Estimated by a model fitted to DFT

According to ML-r2SCAN+rVV10, tetragonal FePd(001) on top of orthorhombic Cu3Sn(100) has an ideal work of separation of 3.05 J/m^2.

According to ML-r2SCAN+rVV10, CsCl-type ErMg(100) on top of cubic Cu3Au(111) has an ideal work of separation of 2.91 J/m^2.

At the ML-r2SCAN+rVV10 level, MgCu2-type YPt2(100) on top of hexagonal NbB2(0001) shows an ideal work of separation of 4.36 J/m^2.

At the ML-r2SCAN+rVV10 level, tetragonal Sn(110) on top of hexagonal MoS2(0001) (remark: this method failed a lab check: work of separation) shows an ideal work of separation of 0.4 J/m^2.

At the ML-r2SCAN+rVV10 level, Pb(111) on Ti2N(111) (anti-rutile structure) (remark: this method has passed no lab check, and failed one on pairs that react) shows an ideal work of separation of 1.63 J/m^2.

At the ML-r2SCAN+rVV10 level, trigonal MgCl2(0001) on top of t-ZrO2(001) shows an ideal work of separation of 0.25 J/m^2.

According to ML-r2SCAN+rVV10, SiO2(101) (P4_12_12) on top of rhombohedral IrF3(0001) has an ideal work of separation of 1.51 J/m^2.

According to ML-r2SCAN+rVV10, cubic NaBr(110) on top of cubic ZnTe(110) has an ideal work of separation of 0.54 J/m^2.

At the ML-r2SCAN+rVV10 level, face-centered cubic Pd(110) on top of tetragonal NbPd3(001) shows an ideal work of separation of 4.75 J/m^2.

At the ML-r2SCAN+rVV10 level, rhombohedral PdCoO2(01-15) on top of hexagonal Hf(0001) shows an ideal work of separation of 4.97 J/m^2.

At the ML-r2SCAN+rVV10 level, Au(001) on top of TiO2(101) (rutile structure) (remark: this method failed a lab check: a work of adhesion's change between two substrates) shows an ideal work of separation of 0.68 J/m^2.

At the ML-r2SCAN+rVV10 level, hexagonal MoC(10-10) on top of cubic antiperovskite Na3OCl(100) (remark: this method failed a lab check: work of separation) shows an ideal work of separation of 1.61 J/m^2.